Surrogate-model predictions

Within ML-estimated r2SCAN+rVV10, BeS(110) on top of SrHfO3(001) is found to have an interface separation energy of 1.9 J m⁻².